Properties predicted by machine learning for real and hypothetical materials

Mg2CaC6O6N6 in R-3, (02-21) surface, from the bulk band edges by ML-r²SCAN -> ionization potential 7.25 eV
ZrTiZn2CuO7 in Pbca, (610) surface, from the bulk band edges by ML-r²SCAN -> ionization potential 6.08 eV
tetragonal Al2CuAgSe4(110) in I-42m, from the bulk band edges by ML-HSE06 -> ionization potential 5.85 eV
triclinic CeH22C23N5O14(001) in P-1, from the bulk band edges by ML-r²SCAN -> ionization potential 4.12 eV
tetragonal AgLiS(112) in P4/nmm, from the bulk band edges by ML-r2SCAN+rVV10 -> ionization potential 5.04 eV
orthorhombic Ta2CaO4(010) in Pbcm, from the bulk band edges by ML-HSE06 -> ionization potential 2.11 eV
monoclinic V4SnO12(001) in C2, from the bulk band edges by ML-HSE06 -> ionization potential 9.83 eV
Cs2KFe(CN)6 in P21/c, (10-1) surface, from the bulk band edges by ML-r²SCAN -> ionization potential 6.66 eV
monoclinic Ni3Al6Zr2Gd4O22(210) in P2_1/m, from the bulk band edges by ML-r2SCAN+U -> ionization potential 6.25 eV
orthorhombic Sr2SiSe4(010) in Pnma, from the bulk band edges by ML-r2SCAN+rVV10 -> ionization potential 5.47 eV
monoclinic ZrAg2Se3(201) in C2/m, from the bulk band edges by ML-r2SCAN+rVV10 -> ionization potential 5.60 eV
monoclinic NiAg2Ra2O2Se2(101) in Pc, from the bulk band edges by ML-HSE06 -> ionization potential 4.49 eV
trigonal Cu2Ba2Ca3Te4(10-11) in P-3m1, from the bulk band edges by ML-r²SCAN -> ionization potential 3.10 eV
tetragonal ordered Si0.5Ge0.5O2(110) in I4_1/a, from the bulk band edges by ML-r²SCAN -> ionization potential 9.03 eV
monoclinic Cd3Be4Cs18As2S13(001) in C2/m, from the bulk band edges by ML-HSE06 -> ionization potential 2.32 eV
trigonal Nb2SrRa3O9(0001) in P-3m1, from the bulk band edges by ML-r²SCAN -> ionization potential 2.70 eV